Machine-learning estimates, not calculations

zinc-blende ZnTe (110) on a tetragonal CdSnAs₂ (101) substrate
functional: ML-estimated r²SCAN+rVV10
work of separation (WoS): 0.51 J/m2

tetragonal Tb₂O₂Te (103) on a rhombohedral Bi₂Te₃ (0001) substrate
functional: ML-estimated r²SCAN+rVV10
work of separation (WoS): 0.38 J/m2

cubic TaN (100) on a rhombohedral HgIn (10-14) substrate
functional: ML-estimated r²SCAN+rVV10
work of separation (WoS): 1.37 J/m2

β-W (100) on a tetragonal Ni₂B (110) substrate
functional: ML-estimated r²SCAN+rVV10
work of separation (WoS): 5.53 J/m2

CsCl-type HoHg (111) on an orthorhombic GeSe (100) substrate
functional: ML-estimated r²SCAN+rVV10
remark: this method failed a lab check: work of separation
work of separation (WoS): 2.14 J/m2

hexagonal WC (10-10) on a hexagonal MoN (10-10) substrate
functional: ML-estimated r²SCAN+rVV10
work of separation (WoS): 4.26 J/m2

C49 ZrSi₂ (010) on a cubic ZrO₂ (110) substrate
functional: ML-estimated r²SCAN+rVV10
remark: this method failed a lab check: work of separation
work of separation (WoS): 2.02 J/m2

pyrite-type CuS₂ (110) on an orthorhombic SrNbO₃ (010) substrate
functional: ML-estimated r²SCAN+rVV10
work of separation (WoS): 1.92 J/m2

Bi (0001) on CuAl2-structured W₂B (101)
functional: ML-estimated r²SCAN+rVV10
remark: this method has passed no lab check, and failed one on pairs that react
interfacial cleavage energy: 1.88 J/m2

tetragonal MnPd (001) on a rhombohedral Sr₂NI (0001) substrate
functional: ML-estimated r²SCAN+rVV10
remark: this method failed a lab check: work of separation
work of separation (WoS): 0.59 J/m2

anti-ThCr2Si2-type La₂BiO₂ (103) on an orthorhombic Y₃Ge₄ (001) substrate
functional: ML-estimated r²SCAN+rVV10
work of separation (WoS): 1.26 J/m2

fcc Cu (100) on an orthorhombic YSi (010) substrate
functional: ML-estimated r²SCAN+rVV10
work of separation (WoS): 2.29 J/m2

cubic ScPd₃ (110) on a tetragonal Ta₂B (001) substrate
functional: ML-estimated r²SCAN+rVV10
work of separation (WoS): 4.43 J/m2

bcc Na (110) on a cubic LaPt₂ (111) substrate
functional: ML-estimated r²SCAN+rVV10
work of separation (WoS): 1.24 J/m2

tetragonal SrGa₄ (103) on a cubic KCl (100) substrate
functional: ML-estimated r²SCAN+rVV10
remark: this method failed a lab check: work of separation
work of separation (WoS): 0.36 J/m2

bcc Ra (110) on a tetragonal CuGaS₂ (110) substrate
functional: ML-estimated r²SCAN+rVV10
remark: this method failed a lab check: work of separation
work of separation (WoS): 1.54 J/m2

trigonal Ti₂O (0001) on a tetragonal TiGa₃ (112) substrate
functional: ML-estimated r²SCAN+rVV10
work of separation (WoS): 3.72 J/m2

hexagonal C (0001) on a trigonal SrMg₂N₂ (0001) substrate
functional: ML-estimated r²SCAN+rVV10
remark: this method failed a lab check: work of separation
work of separation (WoS): 0.55 J/m2

Al (111) on C49-structured ZrSi₂ (001)
functional: ML-estimated r²SCAN+rVV10
remark: this method has passed no lab check, and failed one on pairs that react
interfacial cleavage energy: 2.15 J/m2

La (111) on fluorite-structured CaF₂ (111)
functional: ML-estimated r²SCAN+rVV10
remark: this method failed a lab check: a work of adhesion's change between two substrates
interfacial cleavage energy: 0.58 J/m2

orthorhombic TiGe₂ (010) on an orthorhombic Ag₃Sn (100) substrate
functional: ML-estimated r²SCAN+rVV10
work of separation (WoS): 1.8 J/m2

tetragonal Pd₄Se (100) on a CsCl-type TbZn (110) substrate
functional: ML-estimated r²SCAN+rVV10
work of separation (WoS): 3.69 J/m2

cubic InSb (110) on a hexagonal TlInS₂ (0001) substrate
functional: ML-estimated r²SCAN+rVV10
work of separation (WoS): 0.23 J/m2

hexagonal Ti (10-10) on a cubic LaTe (100) substrate
functional: ML-estimated r²SCAN+rVV10
work of separation (WoS): 2.07 J/m2

TiSi₂ (010) [Cmcm] on an orthorhombic Ag₂BaSnS₄ (001) substrate
functional: ML-estimated r²SCAN+rVV10
remark: this method failed a lab check: work of separation
work of separation (WoS): 1.71 J/m2

L12 HfIr₃ (100) on a tetragonal Zr₃Ge (100) substrate
functional: ML-estimated r²SCAN+rVV10
work of separation (WoS): 5.43 J/m2

orthorhombic Cu₃Sn (001) on a rock-salt NaH (100) substrate
functional: ML-estimated r²SCAN+rVV10
remark: this method failed a lab check: work of separation
work of separation (WoS): 0.48 J/m2

I4/mcm W2B(101) on P63/mmc Nb2GaC(0001)
functional: ML-estimated r²SCAN+rVV10
work of separation (WoS): 5.6 J/m2

I4/mcm CoSn2(100) on P63/mmc CrSb(10-10)
functional: ML-estimated r²SCAN+rVV10
work of separation (WoS): 1.2 J/m2

α-MoGe₂ (100) on a L12 Ni₃Si (100) substrate
functional: ML-estimated r²SCAN+rVV10
work of separation (WoS): 4.13 J/m2

R-3m Ti5Al2C3(0001) on I4/mcm Ta2Ni(211)
functional: ML-estimated r²SCAN+rVV10
work of separation (WoS): 4.65 J/m2

hexagonal Tb (0001) on an antifluorite Be₂C (111) substrate
functional: ML-estimated r²SCAN+rVV10
remark: this method failed a lab check: work of separation
work of separation (WoS): 1.88 J/m2